Learned estimates of DFT results

We ran ML-r2SCAN+rVV10 on C8H12Cl2CdO4S2 (space group P2_1) and found that its estimated E_g is 4.2 eV.
We ran ML-r²SCAN on Sr4MgGa6Au4 (space group I4/m) and found that its estimated E_g is 0.0 eV.
We ran ML-r2SCAN+U on Na2V3O5(PO4)2 (space group Pccn) and found that its estimated E_g is 1.1 eV.
We ran ML-r²SCAN on Y6SbS6 (space group R-3) and found that its estimated E_g is 0.0 eV.
When NiRh3Ir4 (space group C2/m) is calculated with ML-r²SCAN, the estimated E_g is 0.0 eV.
We ran ML-r2SCAN+rVV10 on NaGeNbO5 (space group P-1) and found that its estimated E_g is 3.7 eV.
When Mg2Ni3As (space group P6_3/mmc) is calculated with ML-r²SCAN, the estimated E_g is 0.0 eV.
We ran ML-r2SCAN+U on Ni2ScSnO6 (space group R3) and found that its estimated E_g is 0.0 eV.
We ran ML-r²SCAN on HfCu3Ni3S6O26 (space group P1) and found that its estimated E_g is 0.9 eV.
When GeMoO5 (space group P2_1/c) is calculated with ML-r2SCAN+rVV10, the estimated E_g is 2.0 eV.
We ran ML-r2SCAN+U on Li2Fe3Re2W5O27 (space group P6_3/mcm) and found that its estimated E_g is 0.9 eV.
We ran ML-r2SCAN+U on NiMoO4 (space group P2_1/c) and found that its estimated E_g is 3.2 eV.